formula, space group, system, method, remark, result
Ta3Zn2Ni7SbIr, "P6_3cm, hexagonal", "one iridium and one antimony atom with their lattice sites swapped, charge: 0", ML-r²SCAN, -, formation energy of a close antisite pair 0.92 eV
AgBO2, "I-42d, tetragonal", "vacancy on the oxygen sublattice, in the growth limit that most favours this defect", ML-r²SCAN with HSE06 band edges, further charges may be stable, energy of defect formation with the Fermi level at the gap centre 2.98 eV
HfBa2Nb4Rh, "C2/m, monoclinic", (131) face, ML-r²SCAN, -, work function φ 2.83 eV
orthorhombic PbBr2(001) with a tetragonal ScPO4(100) overlayer, -, -, ML-r²SCAN+rVV10 with HSE06 band edges, -, valence band offset ΔE_v (positive if lower in PbBr2) -1.70 eV
amorphous silicon-selenium (59 at.% Si and 41 at.% Se), -, -, ML-r²SCAN, a learned potential made the glass, static relative permittivity 9.0
"amorphous germanium-arsenic-selenium (45 at.% Ge, 29 at.% As and 26 at.% Se)", -, -, ML-r²SCAN, a learned potential made the glass, static relative permittivity 20.0
Th2Ti2O7, "Cmce, orthorhombic", -, ML-r²SCAN+U, -, average electron effective mass 3.6 m₀
bilayer ScOCl, -, -, ML-r²SCAN+rVV10, this method failed a lab check, separation work 0.209 J/m2
Pt7Se2, "P2_1/c, monoclinic", "neutral vacancy on the selenium sublattice, selenium-rich environment", ML-r²SCAN, -, E_form 1.60 eV
rhombohedral GeTe(11-20) with a triclinic HfZrO4(101) [baddeleyite (-101)] overlayer, -, -, ML-r²SCAN+rVV10 with HSE06 band edges, -, valence band offset ΔE_v (positive if lower in GeTe) -3.65 eV
"orthorhombic BaGeO3(001)/cubic Rb2O(110) stack, coincidence cell 3", -, -, ML-r²SCAN+rVV10, this method failed a lab check, interface separation energy 0.66 J/m2
Hg0.3125Mg0.6875S0.5625Te0.4375/Cd0.4375Mg0.5625Se0.75Te0.25 on GaSb(110), -, -, ML-HSE06 + SOC, this method failed a lab check, conduction band offset ΔE_c (positive if lower in Hg0.3125Mg0.6875S0.5625Te0.4375) 0.31 eV
BaLaMn2S5, "P4/mmm, tetragonal", -, ML-r²SCAN, -, bulk modulus B_0 61 GPa
MnV5N3H, "Cm, monoclinic", (101) face, ML-r²SCAN, -, work function φ 3.70 eV
Y6Bi3Se4S8, "P4/mmm, tetragonal", -, ML-r²SCAN, -, enthalpy of formation -1.72 eV/atom
monoclinic Nb2O5(100) covered by monoclinic MoO2(10-1), -, -, ML-r²SCAN+rVV10 with HSE06 band edges, this method failed a lab check, electron injection barrier 0.94 eV
SrCa2Sn3S9, "Cm, monoclinic", -, ML-r²SCAN, -, electronic dielectric permittivity ε_el (r2SCAN meta-GGA) 5.69
Ca4TeSe3, R3m, (0001) surface, ML-r²SCAN+rVV10, -, surface energy 0.51 J/m2
Gd9Y3Te3MoO24, "P1, triclinic", -, ML-r²SCAN, -, enthalpy of formation -3.09 eV/atom
1L α-In2Se3 (tetrahedral In down) contacted by Re(0001), -, -, ML-r²SCAN+rVV10 with HSE06 band edges, this method failed a lab check, electron injection barrier 0.14 eV
interface between TiZr and Al2O3, -, -, ML-r²SCAN, a learned potential made the glass; this method failed a lab check, metal gate effective work function 3.71 eV
a-Ge27Y7.6O65.4, -, -, ML-r²SCAN, a learned potential made the glass, formation energy -2.41 eV/atom
a-Ta11.4Al11Mg10.7Si3.7O63.2, -, -, an ML model of a learned potential, -, mass density (ρ) 4.85 g/cm³
SbZnGaSe3, "Cm, monoclinic", substitutional aluminum impurity at the zinc site, ML-r²SCAN with HSE06 band edges, further charges may be stable, (1+/0) level relative to the valence band maximum 1.20 eV
Sc2CoIn6, Fm-3m, -, ML-r²SCAN, -, estimated electronic band gap 0.00 eV
Rb3FeF6, "C2/m, monoclinic", -, ML-r²SCAN+U and HSE06, -, static dielectric constant ε_0 7.3
a-Si26.3Ta5.7Al3.6O49N15.5, -, -, ML-HSE06, a learned potential made the glass, estimated electronic gap counting tail states 3.65 eV
"interface of SrGeO3 with Sr0.5Ca0.5Sn0.75Ge0.25O3, (001) orientation, at the in-plane lattice constant of BaTi0.75Ge0.25O3", -, -, an ML model of a dielectric-dependent hybrid + SOC, this method failed a lab check, conduction band offset ΔE_c (positive if lower in SrGeO3) 1.51 eV
HfZn2Sn, "P4/mmm, tetragonal", (110) face, ML-r²SCAN+rVV10, -, work function φ 4.14 eV
AgZnGaTe3, "Cm, monoclinic", "substitutional hafnium impurity at the gallium site, in the growth limit that most favours this defect", ML-r²SCAN+rVV10 with HSE06 band edges, further charges may be stable, energy of defect formation with the Fermi level at the gap centre 1.70 eV
Pa-3 PdSb2(100) on P3221 SiO2(10-10), -, -, ML-r²SCAN+rVV10, this method failed a lab check, interface separation energy 1.35 J/m2
ScIr/N-terminated diamond(110) Schottky junction, -, -, ML-r²SCAN with HSE06 band edges, this method failed a lab check, electron injection barrier 2.68 eV